Surrogate-model predictions for materials that may not exist (not calculations)

Task: estimate the ML-r2SCAN+U result for Mn5 O8 Zn3 [P1].
Answer: normalized volume derivative of the magnetic moment, (V/M)(dM/dV) 0.14